crystal; symmetry; functional; result
Pt3Al; Fm-3m; ML-r2SCAN; dip reflectance 54.8 %
La5S7; C2/m; ML-PBEsol; cell volume per atom 25.9 Å³ per atom
rhombohedral Co₃MnY₂; R3̄m; ML-r2SCAN; speed of longitudinal sound waves 4.59 km/s
orthorhombic Zn₅FeSc₆; Cmmm; ML-r2SCAN; elastic stiffness C44 65.1 GPa
trigonal Gd₂H₂Br₃Cl; P3m1; ML-r2SCAN+rVV10; VB1–VB2 splitting in the spin channel of the VBM 0.160 eV
monoclinic Ba₄Fe₄AsIrO₁₄; Cc; ML-HSE06; sub-bandgap reflectance 0.147
orthorhombic KNpO₅C; Pmn2₁; ML-r2SCAN and HSE06; maximum e31,f of a clamped film 0.260 C/m2
orthorhombic RaAlO₄B; Cccm; ML-HSE06; estimated fundamental gap including spin–orbit effects 5.75 eV
ScMg8Pd6; R-3; ML-r2SCAN; wavelength of the dip in reflectivity 442 nm
tetragonal Rh₄Pd₂Bi₂ZnLa₂; P4/nmm; ML-r2SCAN; average acoustic velocity 1.96 km/s
triclinic TcTe₆RuSe₆Br₆; P1̄; ML-r2SCAN+rVV10; first moment of the normalized phonon density of states 126 cm⁻¹
cubic RuBeCs₂O₄; F4̄3m; ML-r2SCAN; Js 0.005 T